These calculated values have been blurred a little, so none is exact

Compound; Case; Theory; Transition level below conduction band (-1/-2) [eV]
ferroelectric orthorhombic hafnium oxide; Zr_Hf-V_O associate; approximate hybrid DFT (HSE06); 1.03